Surrogate-model predictions

With estimated HSE, we obtain for Sn_Si-Ga_Si in low quartz (silica) (remark: shallow levels aren't counted) an acceptor ionization energy (1-/0) of 1.58 eV.

Calculations on W_Zr-Ge_Zr in monoclinic zirconia with estimated HSE (remark: shallow levels aren't counted) yield a trap level E_t − E_v (1+/2+) of 3.14 eV.

With ML-estimated HSE, we obtain for Ga_O-As_O in cuprous oxide [#224] (remark: shallow levels aren't counted) a trap level E_t − E_v (2-/0) of 1.55 eV.

Calculations on Mg_Sn-La_Sn in tetragonal tin monoxide with ML-HSE (remark: shallow levels aren't counted) yield a trap level E_t − E_v (1-/1+) of 0.22 eV.

With surrogate HSE, we obtain for Si_Al-As_Al in α-alumina [#167] (remark: shallow levels aren't counted) a trap level E_t − E_v (1+/2+) of 3.4 eV.

Calculations on Ta_Ga-Cl_O in monoclinic gallium oxide with ML-predicted HSE (remark: shallow levels aren't counted) yield a trap level E_t − E_v (1+/2+) of 3.21 eV.

With ML-predicted HSE, we obtain for a substitutional vanadium impurity at the silicon site adjacent to a substitutional vanadium impurity at the silicon site in 4H-silicon carbide (remark: shallow levels aren't counted) a trap level E_t − E_v (2-/1-) of 2.59 eV.

Calculations on V_Ga-Sr_Ga in wurtzite gallium nitride with surrogate HSE (remark: shallow levels aren't counted) yield a trap level E_t − E_v (2-/1-) of 2.25 eV.

With surrogate HSE, we obtain for Ta_Hf-Nb_Hf in monoclinic hafnium oxide [#14] (remark: shallow levels aren't counted) a trap level E_t − E_v (2-/1-) of 5.38 eV.

Calculations on Cl_i-Zn_Si in silicon-I with surrogate HSE (remark: shallow levels aren't counted) yield an acceptor ionization energy (1-/0) of 0.48 eV.

Calculations on C_i-V_N in 2H-aluminum nitride with ML-predicted HSE (remark: shallow levels aren't counted) yield an acceptor ionization energy (1-/0) of 3.31 eV.

With estimated HSE, we obtain for Mg on Zr's site next to a vacancy of Zr in ZrSiO4 [I41/amd] (remark: shallow levels aren't counted) a trap level E_t − E_v (3-/2-) of 2.16 eV.

With estimated HSE, we obtain for Si_Zr-Mg_Zr in ordered Hf0.5Zr0.5O2 [#7] (long-range-ordered alloy) (remark: shallow levels aren't counted) a trap level E_t − E_v (4-/2-) of 5.34 eV.

With ML-estimated HSE, we obtain for N_i-K_i in wurtzite zinc oxide (remark: shallow levels aren't counted) a trap level E_t − E_v (0/1+) of 1.14 eV.

Calculations on Li_Sc-Al_Sc in cubic scandium oxide [#206] with ML-HSE (remark: shallow levels aren't counted) yield a trap level E_t − E_v (0/1+) of 0.72 eV.

With estimated HSE, we obtain for Ga on P's site next to S on P's site in zinc-blende InP [F-43m] (remark: shallow levels aren't counted) an acceptor ionization energy (1-/0) of 0.88 eV.

With ML-predicted HSE, we obtain for Fe_i-F_O in rhombohedral perovskite lanthanum aluminate (remark: shallow levels aren't counted) a trap level E_t − E_v (3+/4+) of 1.23 eV.

Calculations on V_Ge-Cu_Ge in rutile germanium dioxide [#136] with estimated HSE (remark: shallow levels aren't counted) yield a trap level E_t − E_v (3-/2-) of 2.22 eV.

With ML-predicted HSE, we obtain for W_In-Hf_In in cubic indium oxide (remark: shallow levels aren't counted) a trap level E_t − E_v (3+/4+) of 2.22 eV.

Calculations on Sn on Ti's site next to a vacancy of Ti in tetragonal SrTiO3 [I4/mcm] with ML-predicted HSE (remark: shallow levels aren't counted) yield a trap level E_t − E_v (4-/0) of 1.27 eV.

Calculations on Nb_Mg-In_Mg in magnesium oxide [#225] with surrogate HSE (remark: shallow levels aren't counted) yield a trap level E_t − E_v (0/1+) of 5.73 eV.

With estimated HSE, we obtain for C_i-V_W in 2H-tungsten diselenide [#194] (remark: shallow levels aren't counted) a trap level E_t − E_v (0/1+) of 0.15 eV.

With ML-estimated HSE, we obtain for C on As's site next to Ga on As's site in zinc-blende GaAs [F-43m] (remark: shallow levels aren't counted) an acceptor ionization energy (1-/0) of 0.44 eV.

Calculations on Li on Mo's site next to Si on Mo's site in 2H-MoS2 [P63/mmc] with ML-HSE (remark: shallow levels aren't counted) yield a trap level E_t − E_v (2-/1-) of 0.63 eV.

Calculations on Mo_W-Hf_W in tungstenite (tungsten disulfide) [#194] with estimated HSE (remark: shallow levels aren't counted) yield an acceptor ionization energy (1-/0) of 0.17 eV.

Calculations on Li_i-S_N in cubic boron nitride with ML-estimated HSE (remark: shallow levels aren't counted) yield a trap level E_t − E_v (0/2+) of 4.26 eV.

Calculations on Li_i-V_O in rutile (titanium dioxide) with ML-predicted HSE (remark: shallow levels aren't counted) yield a trap level E_t − E_v (1+/3+) of 3.03 eV.

Calculations on V_Si-Sc_Si in beta-silicon nitride with estimated HSE (remark: shallow levels aren't counted) yield a trap level E_t − E_v (4-/3-) of 3.47 eV.

With ML-predicted HSE, we obtain for La on Y's site next to interstitial O in cubic Y2O3 [Ia-3] (remark: shallow levels aren't counted) a trap level E_t − E_v (0/1+) of 0.78 eV.

Calculations on C_i-Au_C in carbon [#227] with ML-predicted HSE (remark: shallow levels aren't counted) yield a trap level E_t − E_v (1+/2+) of 0.16 eV.